formula	method	remark	effective work function [eV]
crystalline Ta3WC4 on amorphous HfO2	ML-DFT (r2SCAN)	a learned potential made the glass; this method failed a lab check	3.98
PbTc deposited on amorphous HfSiO4	ML-DFT (r2SCAN)	a learned potential made the glass; this method failed a lab check	4.25
Re3Mn on amorphous SiO2	ML-DFT (r2SCAN)	a learned potential made the glass; this method failed a lab check	4.25
crystalline CrNi deposited on amorphous Al2O3	ML-DFT (r2SCAN)	a learned potential made the glass; this method failed a lab check	4.50
largely disordered Zr3Tc deposited on amorphous Al2O3	ML-DFT (r2SCAN)	a learned potential made the glass; this method failed a lab check	3.58
crystalline HfIrC2 on amorphous ZrO2	ML-DFT (r2SCAN)	a learned potential made the glass; this method failed a lab check	4.19
crystalline AgZr deposited on amorphous SiO2	ML-DFT (r2SCAN)	a learned potential made the glass; this method failed a lab check	3.79
largely disordered Al3Hf deposited on amorphous HfO2	ML-DFT (r2SCAN)	a learned potential made the glass; this method failed a lab check	3.55
W3N deposited on amorphous SiO2	ML-DFT (r2SCAN)	a learned potential made the glass; this method failed a lab check	4.22
Zn3Ta deposited on amorphous HfO2	ML-DFT (r2SCAN)	a learned potential made the glass; this method failed a lab check	3.79
crystalline BeMoN2 deposited on amorphous SiO2	ML-DFT (r2SCAN)	a learned potential made the glass; this method failed a lab check	3.81
crystalline WTiC2 deposited on amorphous ZrO2, with 4.5 O/nm² at the interface	ML-DFT (r2SCAN)	a learned potential made the glass; this method failed a lab check	3.88
crystalline Ta3MoN4 deposited on amorphous HfO2, with 4.5 O/nm² at the interface	ML-DFT (r2SCAN)	a learned potential made the glass; this method failed a lab check	4.77
crystalline PtHfC2 deposited on amorphous Al2O3	ML-DFT (r2SCAN)	a learned potential made the glass; this method failed a lab check	4.38
Fe3Os deposited on amorphous ZrO2	ML-DFT (r2SCAN)	a learned potential made the glass; this method failed a lab check	4.40
Ba3Al deposited on amorphous Al2O3, with 4.5 O/nm² at the interface	ML-DFT (r2SCAN)	a learned potential made the glass; this method failed a lab check	3.07